Crystal; Functional; Remark; Young's modulus [GPa]
a-Ta19.5Ti5.9Bi5.6O69; ML-r²SCAN+rVV10; a learned potential made the glass; 87